Surrogate-model predictions

{"formula": "alpha-aluminum oxide", "sg": "R-3c", "case": "defect pair of Fe at the Al position and N at the O position", "xc": "estimated DFT-HSE06", "remark": "shallow levels aren't counted", "(4+/3+) CTL above the VBM [eV]": 0.32}
{"formula": "monoclinic gallium(III) oxide", "case": "defect pair of Se at the O position and Y at the Ga position", "xc": "estimated DFT-HSE06", "E_bind (neutral defects, isolated defects minus complex) [eV]": -0.26}
{"formula": "disilicon dinitride oxide (Si2N2O)", "sg": "Cmc2_1", "case": "defect pair of O on the N site and interstitial N", "xc": "surrogate DFT-HSE06", "E_bind (neutral defects, isolated defects minus complex) [eV]": 4.31}
{"formula": "boron nitride (BN)", "sg": "F-43m", "case": "Be diffusing interstitially, zinc-blende, q = +2", "xc": "estimated DFT-HSE06", "migration barrier [eV]": 1.23}
{"formula": "aluminum nitride (AlN)", "case": "defect pair of Be at the Al position and Na at the Al position", "xc": "ML-estimated DFT-HSE06", "E_bind (n-type limit, EF = Ec, isolated defects minus complex) [eV]": -0.94}
{"formula": "gallium nitride (GaN)", "case": "defect pair of B at the Ga position and an interstitial O atom", "xc": "ML-predicted DFT-HSE06", "remark": "shallow levels aren't counted", "(2+/+) CTL above the VBM [eV]": 0.17}
{"formula": "Cu2O", "sg": "Pn-3m", "case": "Li on Cu's site next to a vacancy of O", "xc": "estimated DFT-HSE06", "E_bind (EF = Ev + Eg/2, isolated defects minus complex) [eV]": -0.27}
{"formula": "wurtzite ZnO", "sg": "P63mc", "case": "interstitial Li next to interstitial Ni", "xc": "estimated DFT-HSE06", "E_bind (neutral defects, isolated defects minus complex) [eV]": 0.13}
{"formula": "HfO2", "sg": "Pca21", "case": "Re on Hf's site next to interstitial vanadium (V, which isn't a vacancy)", "xc": "ML-estimated DFT-HSE06", "E_bind (Re_Hf (q = -1) + vanadium_i (q = -1) -> (Re_Hf-vanadium_i) (q = -2), isolated defects minus complex) [eV]": 1.45}
{"formula": "rhombohedral LAO", "case": "defect pair of B at the Al position and an interstitial Na atom", "xc": "ML-DFT-HSE06", "E_bind (neutral defects, isolated defects minus complex) [eV]": 0.44}
{"formula": "gallium arsenide (GaAs)", "case": "defect pair of Cu at the Ga position and P at the As position", "xc": "ML-estimated DFT-HSE06", "E_bind (Cu_Ga (q = 0) + P_As (q = 0) -> (Cu_Ga-P_As) (q = 0), isolated defects minus complex) [eV]": 0.19}
{"formula": "indium phosphide (InP)", "case": "Hf diffusing interstitially, q = +1", "xc": "ML-predicted DFT-r2SCAN", "migration barrier [eV]": 1.53}
{"formula": "zinc selenide (ZnSe)", "case": "La diffusing interstitially, q = +3", "xc": "surrogate DFT-r2SCAN", "migration barrier [eV]": 1.27}
{"formula": "anatase titanium dioxide", "sg": "I4_1/amd", "case": "defect pair of Be at the Ti position and F at the O position", "xc": "estimated DFT-HSE06", "E_bind (Be_Ti (q = -2) + F_O (q = +1) -> (Be_Ti-F_O) (q = -1), isolated defects minus complex) [eV]": 0.53}
{"formula": "germanium (Ge)", "case": "V_Ge-mediated C_Ge diffusion, q = +1", "xc": "surrogate DFT-r2SCAN", "migration barrier [eV]": 2.08}
{"formula": "SiC", "sg": "F-43m", "case": "I migration by the interstitial mechanism, 3C, charge -1", "xc": "ML-predicted DFT-r2SCAN", "migration barrier [eV]": 1.47}
{"formula": "silicon (Si)", "case": "defect pair of a substitutional P dopant and an interstitial Cr atom", "xc": "ML-predicted DFT-HSE06", "E_bind (p-type limit, EF = Ev, isolated defects minus complex) [eV]": -0.44}
{"formula": "HfZrO4", "sg": "Pc", "case": "Ag on Hf's site next to Ge on Hf's site, an ordered alloy", "xc": "ML-predicted DFT-HSE06", "E_bind (Fermi level at the host's own trapped hole's level, isolated defects minus complex) [eV]": 0.35}
{"formula": "tetragonal germania", "case": "defect pair of Mn at the Ge position and Si at the Ge position", "xc": "estimated DFT-HSE06", "E_bind (Mn_Ge (q = -1) + Si_Ge (q = 0) -> (Mn_Ge-Si_Ge) (q = -1), isolated defects minus complex) [eV]": 0.13}
{"formula": "quartz (silica)", "sg": "P3_221", "case": "defect pair of I at the O position and the O vacancy", "xc": "surrogate DFT-HSE06", "E_bind (I_O (q = 0) + V_O (q = -1) -> (I_O-V_O) (q = -1), isolated defects minus complex) [eV]": 1.88}
{"formula": "wurtzite beryllium oxide", "sg": "P6_3mc", "case": "defect pair of Cl at the O position and the O vacancy", "xc": "ML-estimated DFT-HSE06", "E_bind (Cl_O (q = +1) + V_O (q = -2) -> (Cl_O-V_O) (q = -1), isolated defects minus complex) [eV]": 2.89}
{"formula": "monoclinic zirconium dioxide", "sg": "P2_1/c", "case": "defect pair of P at the Zr position and an interstitial Co atom", "xc": "ML-DFT-HSE06", "E_bind (P_Zr (q = -3) + Co_i (q = 0) -> (P_Zr-Co_i) (q = -3), isolated defects minus complex) [eV]": 1.8}
{"formula": "C", "sg": "Fd-3m", "case": "Mo on C's site next to N on C's site", "xc": "estimated DFT-HSE06", "remark": "shallow levels aren't counted", "(+/0) CTL above the VBM [eV]": 3.39}
{"formula": "ceria (cerium dioxide)", "sg": "Fm-3m", "case": "defect pair of Li at the Ce position and Lu at the Ce position", "xc": "ML-predicted DFT-HSE06", "remark": "shallow levels aren't counted", "(-/2-) CTL above the VBM [eV]": 1.2}